{"formula": "AlGaAs2–a-Nb0.7Si0.3O2.35 interface", "xc": "ML-r2SCAN with hybrid band edges", "remark": "a learned potential made the glass; this method failed a lab check", "ΔEc (barrier for electrons) [eV]": -0.1}
{"formula": "WSe2 monolayer–a-Al0.9Tm0.1O1.5 interface", "xc": "ML-r2SCAN with hybrid band edges", "remark": "a learned potential made the glass; this method failed a lab check; 4f levels left out", "ΔEc (barrier for electrons) [eV]": 1.5}
{"formula": "MoS2 monolayer–a-Si0.8Tm0.2O1.9 interface", "xc": "ML-r2SCAN with hybrid band edges", "remark": "a learned potential made the glass; this method failed a lab check; 4f levels left out", "ΔEc (barrier for electrons) [eV]": 2.8}
{"formula": "GaN–a-Cu0.6Hf0.4O1.4 interface", "xc": "ML-r2SCAN with hybrid band edges", "remark": "a learned potential made the glass; this method failed a lab check", "ΔEc (barrier for electrons) [eV]": 0.9}
{"formula": "amorphous P0.8Co0.2O2.3 on GaN", "xc": "ML-r2SCAN with hybrid band edges", "remark": "a learned potential made the glass; this method failed a lab check", "ΔEc (barrier for electrons) [eV]": 3.8}
{"formula": "Si–a-HfO1.71N0.19 interface", "xc": "ML-r2SCAN with hybrid band edges", "remark": "a learned potential made the glass; this method failed a lab check", "ΔEc (barrier for electrons) [eV]": 1.4}
{"formula": "MoTe2 monolayer–a-Ga0.8Sc0.2O1.5 interface", "xc": "ML-r2SCAN with hybrid band edges", "remark": "a learned potential made the glass; this method failed a lab check", "ΔEc (barrier for electrons) [eV]": 0.2}
{"formula": "Ga2AsSb–a-GaS0.6N0.6 interface", "xc": "ML-r2SCAN with hybrid band edges", "remark": "a learned potential made the glass; this method failed a lab check", "ΔEc (barrier for electrons) [eV]": 0.9}
{"formula": "amorphous Nb0.9Zr0.1O2.45 on Si", "xc": "ML-r2SCAN with hybrid band edges", "remark": "a learned potential made the glass; this method failed a lab check", "ΔEc (barrier for electrons) [eV]": 0.2}
{"formula": "4H-SiC–a-Al0.8Ba0.2O0.85N0.37 interface", "xc": "ML-r2SCAN with hybrid band edges", "remark": "a learned potential made the glass; this method failed a lab check", "ΔEc (barrier for electrons) [eV]": 0.6}
{"formula": "WSe2 monolayer–a-Si0.9Al0.1O1.95 interface", "xc": "ML-r2SCAN with hybrid band edges", "remark": "a learned potential made the glass; this method failed a lab check", "ΔEc (barrier for electrons) [eV]": 2.2}
{"formula": "MoSe2 monolayer–a-Zr0.7Ta0.3O2.15 interface", "xc": "ML-r2SCAN with hybrid band edges", "remark": "a learned potential made the glass; this method failed a lab check", "ΔEc (barrier for electrons) [eV]": 1.1}
{"formula": "GaN–a-PTaO4 interface", "xc": "ML-r2SCAN with hybrid band edges", "remark": "a learned potential made the glass; this method failed a lab check", "ΔEc (barrier for electrons) [eV]": 2.1}
{"formula": "GaN–a-Nd2Si2O7 interface", "xc": "ML-r2SCAN with hybrid band edges", "remark": "a learned potential made the glass; this method failed a lab check; 4f levels left out", "ΔEc (barrier for electrons) [eV]": 2.7}
{"formula": "Ge–a-Zr0.9Ta0.1O2.05 interface", "xc": "ML-r2SCAN with hybrid band edges", "remark": "a learned potential made the glass; this method failed a lab check", "ΔEc (barrier for electrons) [eV]": 2.1}
{"formula": "amorphous B2Ti2O7 on monolayer WS2", "xc": "ML-r2SCAN with hybrid band edges", "remark": "a learned potential made the glass; this method failed a lab check", "ΔEc (barrier for electrons) [eV]": 0.5}
{"formula": "amorphous Zn0.5Ti0.5O1.71Be0.19 on GaN", "xc": "ML-r2SCAN with hybrid band edges", "remark": "a learned potential made the glass; this method failed a lab check", "ΔEc (barrier for electrons) [eV]": 1.1}
{"formula": "amorphous Sc0.9Mg0.1O1.45 on SiGe3", "xc": "ML-r2SCAN with hybrid band edges", "remark": "a learned potential made the glass; this method failed a lab check", "ΔEc (barrier for electrons) [eV]": 2.4}
{"formula": "GaSb–a-La0.8Al0.2O1.29N0.14 interface", "xc": "ML-r2SCAN with hybrid band edges", "remark": "a learned potential made the glass; this method failed a lab check", "ΔEc (barrier for electrons) [eV]": 2.1}
{"formula": "Si–a-BaSiO3 interface", "xc": "ML-r2SCAN with hybrid band edges", "remark": "a learned potential made the glass; this method failed a lab check", "ΔEc (barrier for electrons) [eV]": 2.0}
{"formula": "AlGaAs2–a-Al0.7Si0.3O0.66N0.66 interface", "xc": "ML-r2SCAN with hybrid band edges", "remark": "a learned potential made the glass; this method failed a lab check", "ΔEc (barrier for electrons) [eV]": 1.3}
{"formula": "4H-SiC–a-Al0.6In0.4O1.29N0.14 interface", "xc": "ML-r2SCAN with hybrid band edges", "remark": "a learned potential made the glass; this method failed a lab check", "ΔEc (barrier for electrons) [eV]": -1.2}
{"formula": "InAs–a-Al0.5Ta0.5O1.22N0.52 interface", "xc": "ML-r2SCAN with hybrid band edges", "remark": "a learned potential made the glass; this method failed a lab check", "ΔEc (barrier for electrons) [eV]": 2.4}
{"formula": "4H-SiC–a-Hf0.7N0.3O2.15 interface", "xc": "ML-r2SCAN with hybrid band edges", "remark": "a learned potential made the glass; this method failed a lab check", "ΔEc (barrier for electrons) [eV]": 0.6}
{"formula": "4H-SiC–a-Ti0.9Ca0.1O1.9 interface", "xc": "ML-r2SCAN with hybrid band edges", "remark": "a learned potential made the glass; this method failed a lab check", "ΔEc (barrier for electrons) [eV]": -0.4}
{"formula": "Ga2AsP–a-GaTaO4 interface", "xc": "ML-r2SCAN with hybrid band edges", "remark": "a learned potential made the glass; this method failed a lab check", "ΔEc (barrier for electrons) [eV]": 0.9}
{"formula": "4H-SiC–a-Si0.9Er0.1O1.67N0.19 interface", "xc": "ML-r2SCAN with hybrid band edges", "remark": "a learned potential made the glass; this method failed a lab check; 4f levels left out", "ΔEc (barrier for electrons) [eV]": 2.6}
{"formula": "4H-SiC–a-Be0.5Hf0.5O0.91N0.39 interface", "xc": "ML-r2SCAN with hybrid band edges", "remark": "a learned potential made the glass; this method failed a lab check", "ΔEc (barrier for electrons) [eV]": 0.5}
{"formula": "4H-SiC–a-Nb0.9Ga0.1O1.75N0.44 interface", "xc": "ML-r2SCAN with hybrid band edges", "remark": "a learned potential made the glass; this method failed a lab check", "ΔEc (barrier for electrons) [eV]": -0.5}
{"formula": "Si3Ge–a-La0.5Ti0.5O1.5N0.17 interface", "xc": "ML-r2SCAN with hybrid band edges", "remark": "a learned potential made the glass; this method failed a lab check", "ΔEc (barrier for electrons) [eV]": 1.3}
{"formula": "GaN–a-Ti0.7Hf0.3O1.71N0.19 interface", "xc": "ML-r2SCAN with hybrid band edges", "remark": "a learned potential made the glass; this method failed a lab check", "ΔEc (barrier for electrons) [eV]": 0.6}
{"formula": "MoSe2 monolayer–a-P0.9Sc0.1O2.4 interface", "xc": "ML-r2SCAN with hybrid band edges", "remark": "a learned potential made the glass; this method failed a lab check", "ΔEc (barrier for electrons) [eV]": 2.4}